Estimates for ideal, clean interfaces

Crystal; Theory; Remark; Work of separation [J/m²]
TiAl3(112) [I4/mmm]/Pa(101) [I4/mmm]; ML-estimated r2SCAN+rVV10; -; 2.98
Pd3Sn(111) [Pm-3m]/Pm(0001) [P63/mmc]; ML-estimated r2SCAN+rVV10; -; 3.15
film of Na(110) on CoSi(001); ML-estimated r2SCAN+rVV10; this method has passed no lab check, and failed one on pairs that react; 1.4
SrIn2O4(101) [Pnma]/GaN(10-10) [P63mc]; ML-estimated r2SCAN+rVV10; -; 1.6
NiSi2(110) [Fm-3m]/AgInSe2(101) [I-42d]; ML-estimated r2SCAN+rVV10; this method failed a lab check: work of separation; 0.92
CaWO4(001) [I41/a]/LaAlO3(10-14) [R-3c]; ML-estimated r2SCAN+rVV10; -; 1.21
Ti3O(10-10) [P-31c]/V5Si3(101) [I4/mcm]; ML-estimated r2SCAN+rVV10; -; 4.35
P63/mmc Er(10-11) on P6/mmm MgB2(10-10); ML-estimated r2SCAN+rVV10; -; 4.44
Tc(0001) [P63/mmc]/VB2(10-12) [P6/mmm]; ML-estimated r2SCAN+rVV10; -; 4.68
Pd2Si(10-10) [P-62m]/Nb4N5(100) [I4/m]; ML-estimated r2SCAN+rVV10; -; 2.19
SrZrO3(110) [Pm-3m]/Ge(110) [Fd-3m]; ML-estimated r2SCAN+rVV10; -; 1.31
C2/m CoGe(110) on I4/mmm In(101); ML-estimated r2SCAN+rVV10; -; 2.33